Calculated results with some random noise added

Crystal; Space group; Case; Theory; Remark; Result
C-type yttrium oxide; -; calcium atom occupying an yttrium lattice site adjacent to a hafnium atom occupying an yttrium lattice site; approximate HSE06; -; binding energy of the complex for neutral defects (isolated defects minus complex) 5.27 eV
HfSiO4; I41/amd; Al on Si's site next to F on O's site; approximate HSE06; -; binding energy of the complex for (Al_{Si}–F_{O})[1+] from Al_{Si}[0] + F_{O}[1+] (isolated defects minus complex) 0.5 eV
monoclinic ordered Hf0.5Zr0.5O2; Pc; aluminum atom occupying a zirconium lattice site adjacent to a nitrogen atom occupying an oxygen lattice site, long-range-ordered alloy; approximate HSE06; -; binding energy of the complex for (Al_{Zr}–N_{O})[1-] from Al_{Zr}[1-] + N_{O}[0] (isolated defects minus complex) 0.5 eV
3C-silicon carbide; -; silicon vacancy adjacent to hydrogen in an interstitial position; approximate HSE06; "v_Si–H_i can rearrange into a lower defect; v_Si can rearrange into a lower defect"; binding energy of the complex for E_F at midgap (isolated defects minus complex) 3.71 eV
monoclinic hafnium oxide; P21/c; scandium atom occupying a hafnium lattice site adjacent to a scandium atom occupying a hafnium lattice site; approximate HSE06; "the host may rearrange around Sc_Hf–Sc_Hf(+2); the host may rearrange around Sc_Hf(+1)"; binding energy of the complex for (Sc_{Hf}–Sc_{Hf})[2+] from Sc_{Hf}[1+] + Sc_{Hf}[1+] (isolated defects minus complex) 1.59 eV
α-Al2O3; R-3c; Hf on Al's site next to N on O's site; approximate HSE06; -; binding energy of the complex for (Hf_{Al}–N_{O})[0] from Hf_{Al}[1+] + N_{O}[1-] (isolated defects minus complex) 0.95 eV
wurtzite zinc oxide; P63mc; sodium atom occupying a zinc lattice site adjacent to lithium in an interstitial position; approximate HSE06; a level of Na_Zn may be missing; binding energy of the complex for neutral defects (isolated defects minus complex) 2.72 eV
wurtzite beryllium oxide; -; oxygen divacancy; approximate HSE06; v_O–v_O(-4) may not be converged; binding energy of the complex for (V_{O}–V_{O})[4-] from V_{O}[2-] + V_{O}[2-] (isolated defects minus complex) 0.95 eV
h-boron nitride; -; magnesium atom occupying a boron lattice site adjacent to hydrogen in an interstitial position; approximate HSE06; -; binding energy of the complex for (Mg_{B}–H_{i})[0] from Mg_{B}[1-] + H_{i}[1+] (isolated defects minus complex) 3.44 eV
MgO; Fm-3m; Ga on Mg's site next to a vacancy of O; approximate HSE06; -; binding energy of the complex for (Ga_{Mg}–V_{O})[2+] from Ga_{Mg}[1+] + V_{O}[1+] (isolated defects minus complex) -0.03 eV
bixbyite indium oxide; -; aluminum atom occupying an indium lattice site adjacent to a silicon atom occupying an indium lattice site; approximate HSE06; -; binding energy of the complex for neutral defects (isolated defects minus complex) 0.07 eV
zircon (ZrSiO4); -; yttrium atom occupying a zirconium lattice site adjacent to hydrogen in an interstitial position; approximate HSE06; -; binding energy of the complex for neutral defects (isolated defects minus complex) 5.7 eV